Surrogate-model predictions

ML-estimated r2SCAN+rVV10 predicts that a Zr(10-10) [P63/mmc]/MgCu2(100) [Fd-3m] junction has a separation work of 3.36 J/m².
ML-estimated r2SCAN+rVV10 gives a CdAs2(100) [I4122]/CaGe2O5(010) [P-1] junction a separation work of 0.52 J/m².
ML-estimated r2SCAN+rVV10 gives Pbcn V2C(110) on P4132 Ta3Al2C(110) a separation work of 5.19 J/m².
ML-estimated r2SCAN+rVV10 gives a Sn(110) [I41/amd]/RbHoSe2(10-14) [R-3m] junction (remark: this method failed a lab check: work of separation) a separation work of 0.53 J/m².
ML-estimated r2SCAN+rVV10 predicts that a Rh2P(111) [Fm-3m]/NiSi2(111) [Fm-3m] junction has a separation work of 3.28 J/m².
ML-estimated r2SCAN+rVV10 predicts that a ZnSe(110) [F-43m]/Ge2ON2(110) [Cmc21] junction has a separation work of 0.64 J/m².
ML-estimated r2SCAN+rVV10 predicts that a NbRu(110) [P4/mmm]/Sc2C(0001) [P-3m1] junction has a separation work of 3.45 J/m².
ML-estimated r2SCAN+rVV10 gives a LiF(100) [Fm-3m]/Nd2O2Se(01-11) [P-3m1] junction a separation work of 0.61 J/m².
ML-estimated r2SCAN+rVV10 gives F-43m ZnTe(100) on I-4 ZnAl2Te4(100) a separation work of 1.07 J/m².
ML-estimated r2SCAN+rVV10 predicts that Fm-3m ThN(100) on Pm-3m HoRh(100) has a separation work of 3.11 J/m².
ML-estimated r2SCAN+rVV10 gives an YSi2(11-20) [P6/mmm]/SnS(100) [Pnma] junction (remark: this method failed a lab check: work of separation) a separation work of 0.58 J/m².
ML-estimated r2SCAN+rVV10 gives I41/a BaMoO4(101) on P63/mmc InGaO3(0001) a separation work of 0.37 J/m².
ML-estimated r2SCAN+rVV10 predicts that P63/mmc Ta2AlC(0001) on Fm-3m Co(111) has a separation work of 5.42 J/m².
ML-estimated r2SCAN+rVV10 predicts that a TaNi2(001) [I4/mmm]/NiSb(10-10) [P63/mmc] junction has a separation work of 2.87 J/m².
ML-estimated r2SCAN+rVV10 gives Fddd TiSi2(010) on P4/mmm MnGa(001) a separation work of 3.15 J/m².
ML-estimated r2SCAN+rVV10 gives an ErMg(110) [Pm-3m]/BaWO4(101) [I41/a] junction (remark: this method failed a lab check: work of separation) a separation work of 1 J/m².
ML-estimated r2SCAN+rVV10 gives Pm-3m YZn(110) on Fm-3m SrF2(111) (remark: this method failed a lab check: work of separation) a separation work of 0.83 J/m².
ML-estimated r2SCAN+rVV10 predicts that a MoO3(100) [Pnma]/ZnS(100) [F-43m] junction has a separation work of 0.55 J/m².
ML-estimated r2SCAN+rVV10 gives a Mo3Te4(01-12) [R-3]/Ta2N(10-10) [P-31m] junction a separation work of 1.69 J/m².
ML-estimated r2SCAN+rVV10 gives Fdd2 Ag2O3(010) on Pmmm KAuO2(001) a separation work of 0.84 J/m².
ML-estimated r2SCAN+rVV10 predicts that a CaGeN2(001) [I-42d]/CdCN2(11-20) [R-3m] junction has a separation work of 1.47 J/m².
ML-estimated r2SCAN+rVV10 gives CuAu(101) in contact with N-ended antiperovskite-structured Ti3AlN(001) (remark: this method has passed no lab check, and failed one on pairs that react) an ideal work of separation (W_sep) of 2.47 J/m².
ML-estimated r2SCAN+rVV10 gives a Co2MnSi(110) [Fm-3m]/BaSnO3(100) [Pm-3m] junction (remark: this method failed a lab check: work of separation) a separation work of 1.97 J/m².
ML-estimated r2SCAN+rVV10 predicts that a Be(0001) [P63/mmc]/Pd20Te7(11-20) [R-3] junction has a separation work of 2.7 J/m².